According to ML-HSE06 hybrid DFT, the (20-1) surface of Y4TiO4Te4 (C2/m) (from the bulk band edges) has an ionization energy of 5.2 eV.